# Surrogate-model predictions (not calculations)

[ML-HSE06 hybrid DFT] Sn2MoO6 (P4_2/mnm): ε∞ = 4.71
[ML-r2SCAN and r2SCAN+rVV10] SiAs2S4 (C2): ε∞ = 5.89
[ML-r2SCAN meta-GGA] RbAsS2 (Cc): r2SCAN electronic dielectric constant = 4.06
[ML-r2SCAN meta-GGA] Bi3TaO7 (P-1): ε∞ = 5.75
[ML-r2SCAN+U and HSE06] LiFeP2O7 (lithium iron(III) diphosphate) (Aem2): ε∞ = 2.94
[ML-r2SCAN+U and HSE06] SrNi(SeO4)2 (R-3): ε∞ = 3.16
[ML-HSE06 hybrid DFT] SrCrF5 (P2_12_12_1): ε∞ = 2.26
[ML-r2SCAN+U and PBEsol+U] Ba2GeO4 (dibarium germanate) (I4_1/a): ε∞ = 3.70
[ML-r2SCAN and r2SCAN+rVV10] K2NaBr3 (Pnma): ε∞ = 2.55
[ML-HSE06 hybrid DFT] NiZn2MnF8 (I-4): ε∞ = 2.37
[ML-r2SCAN meta-GGA] Cs3K2Th4Ag3Se12 (Cc): r2SCAN electronic dielectric constant = 5.75
[ML-HSE06 hybrid DFT] C6H12InN8O8 (P-1): ε∞ = 2.67
[ML-r2SCAN and r2SCAN+rVV10] HGeCl3 (R3m): ε∞ = 3.31
[ML-HSEsol] ZnGa2O4 (P4122): ε∞ = 3.71
[ML-r2SCAN meta-GGA] LiSr2Mg2ScN4 (P2_1): r2SCAN electronic dielectric constant = 5.44
[ML-r2SCAN meta-GGA] Cu16Mo7WSe32 (P4_32_12): r2SCAN electronic dielectric constant = 8.5